Estimates, from a fitted model

# ML-estimated atomic volume [Å³]; ML-estimated linear thermal expansion coefficient [10⁻⁶ K⁻¹]
KLiSnF6 is 14.23 25.3
Ba(OAg)Cl is 22.6 16.7
NdIn2Sn2 is 27.2 16.2
BaCMoO5F2 is 13.67 19.0
KCdAsSe3 is 28.8 22.1
Na2ZnTlF7 is 13.25 23.7
TaH5C3NBr5 is 18.89 28.1
MnCd(OCN)4 is 15.50 12.5